Predictions of a model fitted to DFT for real and hypothetical materials:

With ML-r2SCAN+rVV10, we obtain for FeRh (100) [Pm-3m] on top of Na2O (111) [Fm-3m] (remark: this method failed a lab check) an ideal work of separation of 0.9 J m⁻². With ML-r2SCAN+rVV10, we obtain for Pbcn W2C(010) on Fm-3m Au(111), fit 4 (remark: this method failed a lab check) an ideal work of separation of 3.3 J m⁻². Calculations on ScVO4 (101) [I41/amd] on top of SrTiO3 (110) [Pm-3m], lattice match 2 with ML-r2SCAN+rVV10 (remark: this method failed a lab check) yield an ideal work of separation of 1.1 J m⁻². Calculations on NdSe (100) [Fm-3m] on top of ScF3 (110) [Pm-3m] with ML-r2SCAN+rVV10 (remark: this method failed a lab check) yield an ideal work of separation of 0.8 J m⁻². Calculations on Pbcn Rh2S3(100) on Pnnm FeAs2(101) with ML-r2SCAN+rVV10 (remark: this method failed a lab check) yield an ideal work of separation of 1.9 J m⁻². Calculations on SnO (001) [P4/nmm] on top of VIr3 (111) [Pm-3m] with ML-r2SCAN+rVV10 (remark: this method failed a lab check) yield an ideal work of separation of 2.2 J m⁻². With ML-r2SCAN+rVV10, we obtain for Fd-3m LuRh2(100) on P4/nmm AcOI(001) (remark: this method failed a lab check) an ideal work of separation of 0.7 J m⁻². With ML-r2SCAN+rVV10, we obtain for LaPb3 (100) [Pm-3m] on top of ZrSiSe (001) [P4/nmm] (remark: this method failed a lab check) an ideal work of separation of 1.0 J m⁻². Calculations on MgTe2 (100) [Pa-3] on top of MgSc2S4 (100) [Fd-3m] with ML-r2SCAN+rVV10 (remark: this method failed a lab check) yield an ideal work of separation of 0.7 J m⁻². With ML-r2SCAN+rVV10, we obtain for NiS (11-20) [R3m] on top of CdO (100) [Fm-3m] (remark: this method failed a lab check) an ideal work of separation of 0.8 J m⁻². With ML-r2SCAN+rVV10, we obtain for MgF2 (110) [P42/mnm] on top of Cu2O (110) [Pn-3m] (remark: this method failed a lab check) an ideal work of separation of 0.7 J m⁻². Calculations on Pm-3m HoMg(110) on Fm-3m PbTe(100) with ML-r2SCAN+rVV10 (remark: this method failed a lab check) yield an ideal work of separation of 1.6 J m⁻².